AuOZr2 in I4/mmm, tetragonal; ML-DFT (r2SCAN); unscreened plasma energy of free electrons 4.26 eV
Mg2Ir2Al in P4/mbm; ML-DFT (r2SCAN); unscreened plasma energy of free electrons 4.31 eV
CaTiZn in P63/mmc, hexagonal; ML-DFT (r2SCAN); unscreened plasma energy of free electrons 2.14 eV
O6PbRuSr2 in Fm-3m, cubic; ML-r2SCAN+U; unscreened plasma energy of free electrons 1.46 eV
Al8Sc3Y in P3m1, trigonal; ML-DFT (r2SCAN); unscreened plasma energy of free electrons 3.86 eV
Sr2Zn3Si4 in Cmce; ML-DFT (r2SCAN); unscreened plasma energy of free electrons 3.58 eV
Ac3Ge2Hf in P63/mmc, hexagonal; ML-DFT (r2SCAN); unscreened plasma energy of free electrons 2.41 eV
Fe6Ge6U in P6/mmm, hexagonal; ML-DFT (r2SCAN); unscreened plasma energy of free electrons 2.04 eV
Ba3BiRh14Si12 in Cm, monoclinic; ML-DFT (r2SCAN); unscreened plasma energy of free electrons 2.66 eV
HfPd2Au6 in C2/m; ML-DFT (r2SCAN); unscreened plasma energy of free electrons 4.67 eV
IrPt2Sc6 in Immm, orthorhombic; ML-DFT (r2SCAN); unscreened plasma energy of free electrons 1.72 eV
La2SY in P-3m1, trigonal; ML-r2SCAN+rVV10; unscreened plasma energy of free electrons 2.70 eV
Ag2LaMgZn in Imm2, orthorhombic; ML-DFT (r2SCAN); unscreened plasma energy of free electrons 5.29 eV
Al9InZn2 in P4/mmm, tetragonal; ML-DFT (r2SCAN); unscreened plasma energy of free electrons 10.10 eV
CrSnSF2 in P4/mmm; ML-DFT (r2SCAN); unscreened plasma energy of free electrons 2.57 eV
Ni3Pt2 in I4/mmm, tetragonal; ML-DFT (r2SCAN); unscreened plasma energy of free electrons 6.87 eV
BScZn in P-3m1, trigonal; ML-DFT (r2SCAN); unscreened plasma energy of free electrons 4.00 eV
neptunium monotelluride (NpTe) in Fm-3m, cubic; ML-r2SCAN+rVV10; unscreened plasma energy of free electrons 3.79 eV
MgMnCoP2 in I-4m2; ML-DFT (r2SCAN); unscreened plasma energy of free electrons 2.93 eV
Ca2GeSn in Amm2, orthorhombic; ML-DFT (r2SCAN); unscreened plasma energy of free electrons 2.93 eV
Ag6Rh3Ru2 in C2/m, monoclinic; ML-DFT (r2SCAN); unscreened plasma energy of free electrons 4.27 eV
Au2La8N in C2/m, monoclinic; ML-DFT (r2SCAN); unscreened plasma energy of free electrons 2.22 eV
PbLa2O2 in I4/mmm; ML-DFT (r2SCAN); unscreened plasma energy of free electrons 4.04 eV
AlCaGaPt2 in Pbam, orthorhombic; ML-DFT (r2SCAN); unscreened plasma energy of free electrons 4.97 eV
Hf9S2 in I41/amd, tetragonal; ML-DFT (r2SCAN); unscreened plasma energy of free electrons 1.77 eV
Ca3Ir2Sn in P3m1, trigonal; ML-DFT (r2SCAN); unscreened plasma energy of free electrons 2.98 eV
Ga7Mn7Pd6Zn8Zr in P4/mmm, tetragonal; ML-DFT (r2SCAN); unscreened plasma energy of free electrons 4.09 eV
Cu4Mg5ScZn2 in P-1, triclinic; ML-DFT (r2SCAN); unscreened plasma energy of free electrons 4.54 eV
Fe5Rh3 in Cmmm, orthorhombic; ML-DFT (r2SCAN); unscreened plasma energy of free electrons 4.91 eV
Ni4Zr5 in C2/m, monoclinic; ML-DFT (r2SCAN); unscreened plasma energy of free electrons 2.97 eV
Mg2Pt5GaSi2 in P4/mbm; ML-DFT (r2SCAN); unscreened plasma energy of free electrons 4.65 eV
Au6GeSn2 in C2/m, monoclinic; ML-DFT (r2SCAN); unscreened plasma energy of free electrons 5.81 eV